Approximate values: calculated results with some random noise added.

If approximate r2SCAN meta-GGA is used for a nearest-neighbor Ga_{As}–In_{Ga} pair in zinc-blende gallium arsenide, the resulting lowest obtained energy ΔE_min at 4.7 Å defect spacing and charge -2, measured from the closest-pair configuration is about 0.00 eV.
Next is a nearest-neighbor B_{Ga}–Mg_{Ga} pair in wurtzite gallium nitride, where approximate r2SCAN meta-GGA puts the lowest obtained energy ΔE_min at 4.5 Å defect spacing and charge -1, measured from the closest-pair configuration at about 0.16 eV.
In the approximate r2SCAN meta-GGA description of a nearest-neighbor F_{O}–Ge_{In} pair in cubic indium oxide, the lowest obtained energy ΔE_min at 4.28 Å defect spacing and charge +2, measured from the closest-pair configuration is 0.2 eV.
Note that the approximate r2SCAN meta-GGA lowest obtained energy ΔE_min at 3.96 Å defect spacing and charge +2, measured from the closest-pair configuration for a nearest-neighbor Cl_{O}–F_{O} pair in alpha-alumina (R-3c) is 0.10 eV.
Turning to a nearest-neighbor F_{O}–Zr_{Al} pair in α-alumina, the approximate r2SCAN meta-GGA lowest obtained energy ΔE_min at 3.56 Å defect spacing and charge +2, measured from the closest-pair configuration amounts to about 0.0 eV.
Property: lowest obtained energy ΔE_min at 5.45 Å defect spacing and charge 0, measured from the closest-pair configuration; system: a nearest-neighbor Ga_{Si}–N_{Si} pair in silicon-I; approximate r2SCAN meta-GGA value: about 1.17 eV.
